A fitted model's guesses for real and hypothetical materials (not simulated directly):

| formula | symmetry | case | method | remark | result |
|---|---|---|---|---|---|
| Ga2Se3 | Cc | manganese-for-gallium substitution, in the growth that favours it most | ML-r2SCAN with HSE06 band edges | further charges may be stable | midgap formation energy 0.1 eV |
| MgScSn2Rh3Au | F-43m | - | ML-r²SCAN | - | shear modulus μ 36 GPa |
| glassy 73TiO2·27BaO | - | - | ML-r²SCAN | a learned potential made the glass | total dielectric constant (electronic + ionic) 22 |
| interface between ZrIr3 and AlGaN2(000-1) | - | - | ML-r²SCAN | - | interface energy 1.6 J/m^2 |